# Surrogate-model predictions for materials that may not exist (not first-principles results)

ML-DFT (r2SCAN) predicts that LaCdInS3 (I41/a) has a highest infrared intensity among the vibrational modes of 704 km/mol.